Surrogate-model predictions

| Compound | Theory | Remark | Work of separation (WoS) [J/m^2] |
|---|---|---|---|
| Nb5N6 (10-10)/HoTl (100) stack | ML-estimated r2SCAN+rVV10 | - | 4.21 |
| P63/mcm Zr5Si3(10-10) on R-3m KPrTe2(10-14) | ML-estimated r2SCAN+rVV10 | this method failed a lab check: work of separation | 1.41 |
| HfIr3 (110)/V3Sb (110) stack | ML-estimated r2SCAN+rVV10 | - | 7.05 |
| Ru2Si (010)/SiC2N4 (110) stack | ML-estimated r2SCAN+rVV10 | this method failed a lab check: work of separation | 0.85 |
| Pbcn V2C(110) on R-3m RbHoO2(10-14) | ML-estimated r2SCAN+rVV10 | this method failed a lab check: work of separation | 1.89 |
| CoSn (0001)/Pt2B (10-10) stack | ML-estimated r2SCAN+rVV10 | - | 3.92 |
| Pmmn RuB2(110) on Fm-3m Pt(100) | ML-estimated r2SCAN+rVV10 | - | 4.65 |
| Gd2BiO2 (001)/ZnGa2Te4 (100) stack | ML-estimated r2SCAN+rVV10 | this method failed a lab check: work of separation | 1.57 |
| Pm-3m HoMg(100) on P63/mmc Ti3AlC2(0001) | ML-estimated r2SCAN+rVV10 | - | 2.9 |
| Ti3Se4 (10-10)/TiSi (001) stack | ML-estimated r2SCAN+rVV10 | - | 1.69 |
| Zn (10-10)/V6Si5 (011) stack | ML-estimated r2SCAN+rVV10 | - | 2.67 |
| I4/mcm CuAl2(110) on P63/mmc ScTe(10-10) | ML-estimated r2SCAN+rVV10 | - | 0.81 |